- O6CoPt (Pm-3, #200), (111) surface plane: ML-r2SCAN meta-GGA electron work function 6.57 eV